Machine-learning estimates, not calculations

| Formula | Symmetry | Case | Method | Result |
|---|---|---|---|---|
| TiO2 | P42/mnm | Mo atom at an interstitial site [+6], rutile | estimated HSE06 | diffusion barrier 1.33 eV |
| Ga2O3 | - | Fe_int in the 0 charge state, β-phase | ML-predicted HSE06 | migration barrier 0.23 eV |
| AlN | - | interstitial Pt atom with charge +2, wurtzite | ML-estimated r2SCAN | hopping barrier for long-range diffusion 1.59 eV |
| wurtzite BeO | - | +3 state of the Ga interstitial | estimated r2SCAN | migration energy 1.67 eV |